Estimated by a model fitted to DFT

crystal & symmetry & system & functional & result \\
\hline
monoclinic HfO2 & P21/c & Mo_Hf substitution paired with Si on the Hf site & ML-HSE06 & pair binding energy at total charge -3 -0.37 eV \\
ZB GaAs & - & interstitial Ni atom paired with W on the Ga sublattice at nearest-neighbour distance & surrogate HSE06 & reaction energy gain for W_Ga(+2) + Ni_i(+1) → W_Ga–Ni_i(+3) -0.04 eV \\
β-Ga2O3 & - & Ge_Ga-Ga_i complex & estimated HSE06 & complex binding energy, Ge_Ga(+1) + Ga_i(+3) → Ge_Ga–Ga_i(+4) -1.07 eV \\
Hf0.5Zr0.5O2 in hafnia's polar orthorhombic form, with Hf and Zr in alternate (001) planes & - & nearest-neighbour configuration of the W_Hf substitutional defect and the Zn_Hf substitutional defect & surrogate HSE06 & stabilization energy of the pair in W_Hf(+2) + Zn_Hf(+2) → W_Hf–Zn_Hf(+4) -0.07 eV \\
4H-SiC & P63mc & interstitial Cu next to interstitial O & estimated HSE06 & complex binding energy, Cu_i(+1) + O_i(0) → Cu_i–O_i(+1) 0.85 eV \\
rutile TiO2 & - & 1NN complex of C substituting for O with the Hf-on-Ti substitution & ML-predicted HSE06 & binding energy (positive if they attract) (C_O(-2) + Hf_Ti(0) → C_O–Hf_Ti(-2)) -0.26 eV \\
zinc-blende ZnSe & F-43m & extra O atom between lattice sites paired with an empty Zn lattice site at nearest-neighbour distance & ML-predicted HSE06 & binding energy for E_F pinned at the valence band's top 1.03 eV \\
alpha-quartz SiO2 & P3221 & N interstitial next to an interstitial F atom & surrogate HSE06 & binding energy (positive if they attract) (Fermi level at the valence band's top) 0.92 eV \\
wurtzite GaN & - & interstitial Cu paired with Ni on the Ga sublattice at nearest-neighbour distance & ML-estimated HSE06 & binding energy (positive if they attract) (Ni_Ga(0) + Cu_i(+1) → Ni_Ga–Cu_i(+1)) 1.08 eV \\
2H-MoS2 & - & Cu on Mo's site next to P on S's site & ML-predicted HSE06 & binding energy for all-neutral constituents 1.04 eV \\
CaF2 & Fm-3m & Ta_Ca-H_i pair & ML-predicted HSE06 & equilibrium binding energy at mid-gap 0.66 eV \\
diamond & - & nearest-neighbor pair of oxygen in place of one carbon atom and indium on the carbon site & surrogate HSE06 & binding energy (positive if they attract) (between neutral defects) 5.68 eV \\
diamond cubic Si & Fd-3m & O at a site normally held by Si directly beside P on the Si sublattice & ML-HSE06 & binding energy (positive if they attract) (between neutral defects) 1.68 eV \\
crystalline InGaZnO4, with Ga and Zn ordered in rows & - & lithium at an indium site paired with phosphorus replacing a gallium atom & ML-estimated HSE06 & binding energy for Li_In(0) + P_Ga(+2) → Li_In–P_Ga(+2) 0.39 eV \\
zinc-blende SiGe & - & interstitial vanadium next to substitutional boron on the germanium site, chemically ordered alloy & ML-predicted hybrid DFT (HSE06) & binding energy for B$_\text{Ge}$[1-] + vanadium$_\text{i}$[2+] → (B$_\text{Ge}$-vanadium$_\text{i}$)[1+] (energy cost of separating the pair) 0.82 eV \\
α-Al2O3 & - & nearest-neighbour configuration of the Sr_Al substitutional defect and Sn on the Al sublattice & ML-HSE06 & binding energy for Sn_Al(+1) + Sr_Al(0) → Sn_Al–Sr_Al(+1) 0.31 eV \\
Si2N2O & Cmc21 & F_N-S_O pair & ML-predicted HSE06 & binding energy (positive if they attract) (F_N(+2) + S_O(0) → F_N–S_O(+2)) 0.48 eV \\
cubic BN & - & 1NN complex of the Se_N substitutional defect with Cl at an interstitial site & surrogate HSE06 & binding energy of the pair in charge state +1 0.24 eV \\
2H-AlN & - & Cd_Al substitutional defect with H at an interstitial site as its nearest neighbour & ML-estimated HSE06 & binding energy (Fermi level at the valence band's top) 0.31 eV \\
monoclinic ZrO2 & - & La occupying one Zr site adjacent to Ag on the Zr sublattice & ML-HSE06 & binding energy (positive if they attract) (between neutral defects) 1.06 eV \\
bulk 2H-WS2 & - & 1NN complex of Cl at a site normally held by S with a single F interstitial & ML-predicted HSE06 & complex binding energy for total charge 0 0.76 eV \\
zircon, ZrSiO4 & - & Sb at a site normally held by Si immediately neighbouring P occupying one Si site & surrogate HSE06 & binding energy for all-neutral constituents 2.08 eV \\
bixbyite Sc2O3 & - & 1NN complex of the Ta_Sc substitutional defect with a single Ag atom replacing Sc & surrogate HSE06 & stabilization energy of the pair in Ag_Sc(-2) + Ta_Sc(+1) → Ag_Sc–Ta_Sc(-1) 0.74 eV \\
zinc-blende InP & - & Mg on In's site next to interstitial Be & surrogate HSE06 & Fermi-level-dependent binding energy at the valence band's top 0.92 eV \\